Output of a DFT surrogate for possibly hypothetical materials

We ran ML-r2SCAN+U on the (101) surface of RbMnHP3O10 (C2/c) and found that its ionisation energy is 7.01 eV.
We ran ML-r2SCAN+rVV10 with HSE06 band edges on monolayer phosphorene on Tl(0001) (remark: this method failed a lab check) and found that its electron Schottky barrier is 0.29 eV.
We ran ML-r2SCAN meta-GGA on the (110) facet of cubic Ca$_{3}$O$_{4}$ (No. 227) and found that its surface formation energy is 1.07 J m⁻².
We ran ML-r2SCAN+rVV10 with HSE06 band edges on the rhombohedral LiPb(10$\bar{1}$1)/orthorhombic Bi$_{2}$SiO$_{5}$(100) contact (remark: this method failed a lab check) and found that its electron Schottky barrier is 0.72 eV.
When wurtzite-kesterite Ag$_{2}$ZnSnS$_{4}$ is calculated with ML-r2SCAN meta-GGA (remark: without LO-TO splitting), the highest-frequency Γ mode without LO–TO splitting is 348 1/cm.
When Ca3C3Se (P1) is calculated with ML-r2SCAN meta-GGA, the r2SCAN-BTE orientationally averaged lattice thermal conductivity at room temperature in the isotopically pure limit is 2.64 W/mK.
When the (110) facet of cubic Sr$_{8}$Ta$_{3}$Ge$_{3}$Te$_{18}$ (No. 216) is calculated with ML-r2SCAN+rVV10, the surface formation energy is 0.42 J m⁻².
We ran ML-r2SCAN+rVV10 with HSE06 band edges on La on S's site in Mg4Se3S (R-3m) (in the growth that favours it most) (remark: further charges may be stable) and found that its formation energy for E$_{F}$ in the middle of the band gap is 2.30 eV.